Surrogate-model predictions

the ditungsten boride (001)/calcium titanate (010) interface was studied in surrogate r2SCAN+rVV10 (remark: this method failed a lab check: work of separation), where its work of separation per unit area equals 3.81 J m⁻².
the bcc tungsten (100)/nickel disilicide (111) interface was studied in surrogate r2SCAN+rVV10, where its work of separation per unit area equals 4.8 J m⁻².
Within surrogate r2SCAN+rVV10, the tantalum hemicarbide (10-10)/holmium (10-10) interface is found to have a work of separation per unit area of 4.57 J m⁻².
Within surrogate r2SCAN+rVV10, the BaCu2Se2 (001)/aluminum nitride (10-10) interface is found to have a work of separation per unit area of 1.52 J m⁻².
Within surrogate r2SCAN+rVV10, CuZn(110) on ZrSi(210) (FeB structure) (remark: this method has passed no lab check, and failed one on pairs that react) is found to have an interface separation energy of 2.64 J m⁻².
dititanium nitride (101) (anti-rutile type) covered by scandium (0001) was studied in surrogate r2SCAN+rVV10 (remark: this method has passed no lab check, and failed one on pairs that react), where its interface separation energy equals 3.04 J m⁻².
Within surrogate r2SCAN+rVV10, the erbium arsenide (100)/titanium monoboride (001) interface is found to have a work of separation per unit area of 2.12 J m⁻².
P4/mmm NbIr(110) on Fm-3m Ag(100) was studied in surrogate r2SCAN+rVV10, where its work of separation per unit area equals 3.03 J m⁻².
the LaMg2 (110)/dysprosium dihydride (111) interface was studied in surrogate r2SCAN+rVV10, where its work of separation per unit area equals 1.26 J m⁻².
the HfW2 (100)/triclinic HZO (001) [baddeleyite (001)] interface was studied in surrogate r2SCAN+rVV10 (remark: this method failed a lab check: work of separation), where its work of separation per unit area equals 3 J m⁻².
P-3m1 BaMg2Sb2(0001) on P-4m2 AlGaAs2(100) [zincblende (110)] was studied in surrogate r2SCAN+rVV10, where its work of separation per unit area equals 0.85 J m⁻².
Within surrogate r2SCAN+rVV10, the technetium (10-10)/zinc oxide (11-20) interface (remark: this method failed a lab check: work of separation) is found to have a work of separation per unit area of 2.11 J m⁻².
the PtSn (10-10)/PrMg (100) interface was studied in surrogate r2SCAN+rVV10, where its work of separation per unit area equals 2.63 J m⁻².
the VRh3 (100)/magnesium aluminate (100) interface was studied in surrogate r2SCAN+rVV10 (remark: this method failed a lab check: work of separation), where its work of separation per unit area equals 2.31 J m⁻².
Within surrogate r2SCAN+rVV10, the hafnium carbide (100)/fcc cobalt (111) interface is found to have a work of separation per unit area of 2.94 J m⁻².
Within surrogate r2SCAN+rVV10, yttrium monosilicide (010) (CrB type) covered by antimony (0001) (remark: this method has passed no lab check, and failed one on pairs that react) is found to have an interface separation energy of 1.21 J m⁻².